Properties predicted by machine learning for materials that may not exist (not calculations)

compound, symmetry, functional, σ_abs/V for a small spherical nanoparticle in water at λ = 400–700 nm [μm²/μm³]
ordered Hf0.6Ti0.4Ga2BP, I4mm, ML-DFT-r2SCAN, 10.2
IrAuZnIn, F-43m, ML-DFT-r2SCAN, 22.5
LiHgPb2, Cmmm, ML-DFT-r2SCAN, 11.3
Hf2Ta4Ga3C3, C2/c, ML-DFT-r2SCAN, 12.2
Hf3Ni2Ga, P4/mmm, ML-DFT-r2SCAN, 14.6
MgCoRhCu, I-4m2, ML-DFT-r2SCAN, 15.9
NiPt5Sr6, P4_222, ML-DFT-r2SCAN, 22.5
Sc2MgIn9, P4/mmm, ML-DFT-r2SCAN, 10.2
Ca2AgRhN2, P-3, ML-DFT-r2SCAN, 24.9
Ag5ScSe6, C2/m, ML-r2SCAN+rVV10, 23.4
LaS2GeSi, P4/nmm, ML-DFT-r2SCAN, 16.5
Nb2CuGa3, Cm, ML-DFT-r2SCAN, 11.0
BaCu3, Pmmn, ML-DFT-r2SCAN, 27.0
Zr2Fe9Te14, R-3c, ML-DFT-r2SCAN, 15.2
GaTi2, P6/mmm, ML-DFT-r2SCAN, 13.9
In3Ga8Sn, P3m1, ML-DFT-r2SCAN, 2.78
Al4Cu8PdRh3, Cm, ML-DFT-r2SCAN, 18.9
CaPd3P, I4mm, ML-DFT-r2SCAN, 19.3
YPd2SnSi, P4/mmm, ML-DFT-r2SCAN, 21.7
CaMg16Ta7Ag2, Pmm2, ML-DFT-r2SCAN, 16.0
Pr9Ga4, I4/m, ML-DFT-r2SCAN, 15.2
MoOs, Pmma, ML-DFT-r2SCAN, 7.51
Sr3Co4Si4, I-43m, ML-DFT-r2SCAN, 17.8
Hf2MnRh, Fm-3m, ML-DFT-r2SCAN, 10.5
YMgPt5Si2, R-3m, ML-DFT-r2SCAN, 18.2
LiLa2TlPbS, P-62m, ML-DFT-r2SCAN, 17.3
VNi15Sn4, P4/mmm, ML-DFT-r2SCAN, 15.9
Zr2Ag, Pnma, ML-DFT-r2SCAN, 14.8
Zr6Si2B, P-62m, ML-DFT-r2SCAN, 15.4
MnNb9Al2Au2C, Cmcm, ML-DFT-r2SCAN, 12.7
Sr2La6Sc3In9Pd4, Cm, ML-DFT-r2SCAN, 18.6
BaCd4Si3, P4/mmm, ML-DFT-r2SCAN, 9.6